compound & symmetry & functional & result \\
\hline
Sr4Zn3Ga5MoW6 & P-6m2 & ML-r²SCAN & spin polarization P of the electric current 0 % \\
InGaAs (In fraction 0.9375)–InGaSb (In fraction 0.125) heterointerface on InP(001) & - & ML-HSE06 + spin-orbit coupling & estimated energy gap of In$_{0.125}$Ga$_{0.875}$Sb 0.500 eV \\